Estimates, from a fitted model

For each compound: ML-estimated modulus of compression [GPa]; ML-estimated volume per atom [Å³]; ML-estimated shear modulus [GPa]; ML-estimated thermal conductivity λ [W/(m K)]
Ca₂Mn₂Te₂F₂O 54 19.18 28.4 1.89
KB15 163 8.49 142 57
Ni₄YP₁₂ (Im3̄) 139 14.72 87 8.3
Sr2Zn4Sn3Ge (P-4m2) 54 23.1 23.2 19.7
SnSe₀.₉₆Al₀.₀₄ 34.1 27.0 18.1 1.26
Nd₂BaO₄ 105 16.95 51 1.71
SiPb2O6 157 12.28 63 8.2
GaTiInO₅ 164 11.91 68 4.08
Sn₄P₁.₀₆Ni₁.₅₉ 94 20.0 40.0 28.4
YCsS₂ 46.1 28.8 27.7 2.26
BaSr2Co2P2O8 80 13.72 44.8 2.32
IrMn₂Ge 170 13.66 65 6.3
Ti₃Sr₂O₈ 140 12.35 75 3.00
Sm₀.₄Gd₀.₆ 36.4 33.0 20.3 6.4
Al₄YLiH₁₆ 25.7 10.90 20.1 4.02
Cr₃H₁₄N₁₆O₁₂ (P1̄) 16.6 10.35 10.9 1.74
RhCs₂As₃ 21.8 32.1 12.0 1.12
O₃N 8.5 13.83 6.2 3.27
Mo3Sb4.89Te2.11 (Im-3m) 106 22.5 62 4.73
Mn₂C 177 9.62 102 13.8
Tb₄FS₂ 90 21.6 43.5 6.0
FeTiLu₂CeO₈ 173 12.05 73 2.29
NaNdTi2O6 158 11.69 88 1.95
AuI2 16.7 34.5 7.9 1.08
Sn₂Li₄Sr₃N₆ 92 13.37 70 5.2
Ni₃Y₄O₈ 141 12.24 61 4.77
Al₀.₇Cr₀.₃O₀.₉₄ 184 9.84 108 7.0
S₀.₇V₀.₃ 45.3 17.99 27.6 3.84
CaSrAs₂O₇ 77 13.97 36.6 2.06
LaV5 91 17.56 30.7 5.9
GdRu 104 20.4 40.2 30.4
IrYb₃ 49.4 27.4 17.7 4.05